Approximate values: calculated results with some random noise added.

The entry for the $\mathrm{Al_{Si}}$–$\mathrm{V_{O}}$ complex in zircon (ZrSiO$_4$) records the approximate hybrid DFT (HSE06) E$_{bind}$ (energy released on pairing) for neutral pair from neutral constituents as about 3.05 eV.
If you need the E$_{bind}$ (energy released on pairing) for neutral pair from neutral constituents for the $\mathrm{Cl_{Te}}$–$\mathrm{H_{i}}$ complex in ZnTe, approximate hybrid DFT (HSE06) gives 2.9 eV.
The table lists the approximate hybrid DFT (HSE06) E$_{bind}$ (energy released on pairing) for neutral pair from neutral constituents for the $\mathrm{O_{i}}$–$\mathrm{O_{i}}$ complex in hexagonal La$_2$O$_3$ as about -0.93 eV.
Based on approximate hybrid DFT (HSE06), the E$_{bind}$ (energy released on pairing) for neutral pair from neutral constituents for Ga on Si's site next to Zr on Si's site in alpha-quartz SiO2 (P3221) is estimated at about 0.32 eV.
Note that the approximate hybrid DFT (HSE06) E$_{bind}$ (energy released on pairing) for neutral pair from neutral constituents for the $\mathrm{Ga_{Al}}$–$\mathrm{S_{N}}$ complex in AlN is 1.15 eV.
The predicted E$_{bind}$ (energy released on pairing) for neutral pair from neutral constituents for the $\mathrm{Al_{Hf}}$–$\mathrm{S_{O}}$ complex in monoclinic HfO$_2$ (remark: a level of Al_Hf–S_O may be missing), using approximate hybrid DFT (HSE06), is 2.5 eV.
The E$_{bind}$ (energy released on pairing) for neutral pair from neutral constituents for the $\mathrm{C_{Ge}}$–$\mathrm{P_{Ge}}$ complex in Ge, according to approximate hybrid DFT (HSE06), is 0.19 eV.
